ML-r2SCAN+rVV10 predicts that orthorhombic Ba₂CdAs₂ [Ibam] has a highest phonon frequency of 188 cm-1.

ML-r2SCAN+rVV10 gives MgCdS2 [Pmn21] a highest phonon frequency of 396 cm-1.

ML-r2SCAN meta-GGA gives tetragonal GdCuGe [P4/nmm] a highest phonon frequency of 215 cm-1.

ML-r2SCAN meta-GGA predicts that monoclinic La₄NiOSe₆ [Cm] has a highest phonon frequency of 402 cm-1.

ML-r2SCAN meta-GGA predicts that orthorhombic In₆Sb₄Te₉O₁₀ [Pbcn] has a highest phonon frequency of 696 cm-1.

ML-r2SCAN meta-GGA predicts that triclinic Rb₂Sb₂Mo₂S₁₂NO₂ [P1̄] has a highest phonon frequency of 1073 cm-1.

ML-r2SCAN meta-GGA gives cubic Ce₃AuC [Pm3̄m] a highest phonon frequency of 357 cm-1.

ML-r2SCAN meta-GGA gives monoclinic AgNbO₃ [P2₁/c] a highest phonon frequency of 844 cm-1.

ML-r2SCAN meta-GGA gives orthorhombic Al₁₆Cd₈TeSe₂₄S₇ [Imm2] a highest phonon frequency of 478 cm-1.

ML-r2SCAN+rVV10 gives monoclinic CrPSe₃S [C2/m] a highest phonon frequency of 536 cm-1.

ML-r2SCAN meta-GGA predicts that Ti2SnO [P4/mmm] has a highest phonon frequency of 522 cm-1.

ML-r2SCAN meta-GGA predicts that orthorhombic SmTiO₂N [Pmn2₁] has a highest phonon frequency of 847 cm-1.